{"formula": "(111) Sc1 Zn3 surface", "sg": "Pm3̄m, no. 221", "xc": "ML-r2SCAN", "*NH₃ adsorption energy ΔE from r2SCAN [eV]": -1.00}
{"formula": "(111̄) Br8 Ti5 surface", "sg": "C2/m, no. 12", "xc": "ML-RPBE", "H adsorption energy (RPBE) [eV]": 0.16}